Surrogate-model predictions

F on the C sublattice next to substitutional S on the C site in 4H-SiC was studied in ML-predicted HSE06, where its binding energy (positive if they attract) (between neutral defects) equals 1.71 eV. Within ML-HSE06, the K_C substitutional defect as a nearest neighbour of interstitial C in diamond is found to have a binding energy, neutral complex from neutral partners of 5.22 eV. The V_Ga-N_i pair in wurtzite GaN was studied in ML-predicted HSE06, where its equilibrium binding energy at the conduction band's bottom equals 1.62 eV. Within estimated HSE06, the As_N-Mg_Si complex in β-Si3N4 is found to have a binding energy (positive if they attract) (between neutral defects) of 3.15 eV. The Be_Si-P_O pair in orthorhombic Si2N2O was studied in surrogate HSE06, where its complex binding energy for total charge +4 equals 6.19 eV. Within ML-estimated HSE06, the Sr_Ga-O_i complex in monoclinic Ga2O3 is found to have a binding energy with the Fermi level at mid-gap of 0.48 eV. Lu on the Hf site paired with a N atom occupying an O site in ferroelectric orthorhombic HfO2 was studied in estimated HSE06, where its binding energy (positive if they attract) (Fermi level at the host's own trapped hole's level) equals 0.33 eV. Within ML-HSE06, a vacancy of La next to interstitial C in rhombohedral LaAlO3 is found to have an energy released by the reaction v_La(-3) + C_i(0) → v_La–C_i(-3) of 1.37 eV. Within ML-predicted HSE06, Mg on Zn's site next to interstitial S in sphalerite (ZnS) is found to have an energy released by the reaction Mg_Zn(0) + S_i(-2) → Mg_Zn–S_i(-2) of 0.36 eV. Within surrogate HSE06, As substituting for O next to Hf at a Cu site in cuprite Cu2O is found to have a fixed-charge binding energy for As_O(0) + Hf_Cu(+1) → As_O–Hf_Cu(+1) of 0.63 eV. Ge at the Si position complexed with vanadium in an interstitial position in alpha-quartz silica was studied in ML-HSE06, where its binding energy of the complex (E_F at midgap, > 0 is attractive) equals 0.43 eV. A complex of interstitial Si and an extra Fe atom between lattice sites at nearest-neighbour separation in diamond cubic Si was studied in ML-HSE06, where its equilibrium binding energy at mid-gap equals 1.22 eV. Fe on Ga's site next to Ti on Ga's site in zinc-blende GaP (space group F-43m) was studied in ML-estimated HSE06, where its pair binding energy at total charge -1 equals 0.13 eV. The first-neighbour pair formed by Be at an interstitial site and the Sr-on-Ga substitution in crystalline InGaZnO4, with Ga and Zn ordered in rows was studied in ML-predicted HSE06, where its binding energy (positive if they attract) (Fermi level at the conduction band's bottom) equals 1.04 eV. Within ML-HSE06, the Cu_Si-Sb_Si pair in SiGe, ordered as zinc blende (the real alloy is random) is found to have a defect-pair binding energy for Cu_Si(-2) + Sb_Si(+1) → Cu_Si–Sb_Si(-1) of 0.6 eV. A complex of an O vacancy and a Fe atom at an interstitial site in monoclinic ZrO2 was studied in ML-estimated HSE06, where its binding energy with pair and constituents neutral equals 0.94 eV.